Predictions of a model fitted to DFT for real and hypothetical materials (not calculations).

a-HfZrAlO$_x$ (Hf:Zr:Al = 76:12:12); ML-r2SCAN with HSE06's shift (remark: a learned potential made the glass; this method failed a lab check); estimated Tauc gap: 5.41 eV